Approximate values from a learned model for materials that may not exist (not simulated directly):

Formula  Theory  Interfacial dipole energy [eV]
In(101) on a CuAlSe2(110) substrate  ML-r2SCAN+rVV10  -0.85
orthorhombic BaTiO3(100) on an YScO3(100) substrate, fit 2  ML-r2SCAN+rVV10  0.49
FeSi(110) on a La2O2Se(01-11) substrate  ML-r2SCAN+rVV10  2.08
Cu(110) on a BiI3(01-12) substrate  ML-r2SCAN+rVV10  -0.22
InGaP2(100) [zincblende (110)] on a BeO(0001)A substrate  ML-r2SCAN+rVV10  0.85
P2O5(100) on a Rb2PtCl6(100) substrate, fit 2  ML-r2SCAN+rVV10  -0.16
Ba4Sb2O(001) on a NaCl(100) substrate  ML-r2SCAN+rVV10  0.20
Gd2BiO2(101) on a ScN(100) substrate  ML-r2SCAN+rVV10  -0.80
BaF2(111) on a RbNdSe2(10-14) substrate  ML-r2SCAN+rVV10  -0.68
TiN(100) on a SnO2(101) substrate  ML-r2SCAN+rVV10  -2.72
Fm-3m PrH2(110) on Ia-3 Sc2O3(110)  ML-r2SCAN+rVV10  -0.14
Sm2O2S(0001) on an AlF3(01-12) substrate  ML-r2SCAN+rVV10  -2.66
Cmc21 Si2N2O(110) on Fddd RuAl2(001)  ML-r2SCAN+rVV10  0.32
R-3m RbLaSe2(0001) on P21/m ZrSe3(001)  ML-r2SCAN+rVV10  -2.80
SnO2(100) on a CuInTe2(110) substrate  ML-r2SCAN+rVV10  1.18
PbS(111) on a SrZnO2(100) substrate  ML-r2SCAN+rVV10  0.44
Ti2GaC(0001) on a GaF3(01-12) substrate  ML-r2SCAN+rVV10  -1.97
Pnma LaLuO3(100) on R-3c Al2O3(0001), fit 4  ML-r2SCAN+rVV10  -0.53
4H SiC(0001)B on P-3m1 ZrSe2(0001)  ML-r2SCAN+rVV10  -0.47
CaGeN2(001) on a Si(100) substrate  ML-r2SCAN+rVV10  -1.36
Ar(110) on a Sb2S3(100) substrate  ML-r2SCAN+rVV10  -0.10
ZrN(100) on a KAuO2(010) substrate  ML-r2SCAN+rVV10  0.32
CrB(111) on a KNdTe2(10-14) substrate  ML-r2SCAN+rVV10  1.35
ScF3(110) on a RbSmO2(0001) substrate  ML-r2SCAN+rVV10  2.49
HgF2(110) on a Rb2O(111) substrate, fit 2  ML-r2SCAN+rVV10  3.94
Al(100) on a Ba3SiO5(001) substrate  ML-r2SCAN+rVV10  3.35
MgO(100) on an AlP(110) substrate  ML-r2SCAN+rVV10  -1.96
MgAl2Se4(0001) on a 4H SiC(0001)A substrate  ML-r2SCAN+rVV10  -0.21
CdBr2(0001) [4H polytype] on a ScAuSn(110) substrate  ML-r2SCAN+rVV10  -0.20
Tm(0001) on a CaO2(001) substrate  ML-r2SCAN+rVV10  -0.33
Pnma NaMgF3(001) on F-43m InP(110), fit 2  ML-r2SCAN+rVV10  -0.84
Ca2Ta2O7(110) on an AlGa3N4(010) [wurtzite (11-20)] substrate  ML-r2SCAN+rVV10  -0.60